Estimated by a model fitted to DFT

Calculations on the Cu_i–Cl_C center in zinc-blende SiC with ML-predicted HSE06 yield a complex binding energy (> 0 is attractive) for neutral defects of 1.44 eV.